Estimates, from a fitted model

For each compound: ML-estimated bandgap [electron volts]; ML-estimated formation enthalpy [eV/atom]; ML-estimated average atomic volume [Å^3]; ML-estimated modulus of rigidity [GPa]
AuBi2O4Cl 2.1 -0.94 17.0 24.5
K4Ge2Br10O 2.8 -1.42 31 6.6
KNbSSeO7 3.6 -1.90 15.3 22.7
Si10H7FS2 2.4 -0.23 17.6 13.6
RbSnI2Br 1.6 -1.09 41 7.3
MnTaNO2 1.9 -2.08 11.4 91
Pb0.9Sr0.1F2 5.6 -2.53 17.0 22.9
Sr0.17SPb0.83 1.2 -0.82 26 28.6
Mg0.01N0.99 7.7 0.10 20 1.47
Tb2CuPO6 3.0 -3.04 12.0 58
Pb0.79Sn0.21S 0.9 -0.49 26 25.3
Bi2Te0.51O2.49 1.1 -1.12 18.5 32.1
P8Br2O11 4.5 -1.52 17.8 10.4
Ga4Fe(SbSe5)2 1.5 -0.54 26 17.4
AsFe4RbSe4Te3 0.50 -0.41 25 14.3
In4Ge2.85Si0.15S12 2.8 -0.63 24 16.0
Ba3Ag2Sn2O8 2.8 -2.10 16.1 41.1
CaNi0.16Zn0.84SO 2.8 -2.07 16.9 35.8
RbEuSnS4 (P21, No. 4) 1.5 -1.36 28 12.2
La2CrN3 0.61 -1.39 15.0 74
Li2In2SiS1.2Se4.8 2.8 -0.91 25 16.5
Na1.85Li0.15PtO3 1.9 -1.34 11.2 45.3
CaEuYGe2O8 3.4 -2.97 13.6 49.2
Mg2AgInSe3.9S0.1 2.1 -0.94 27 15.5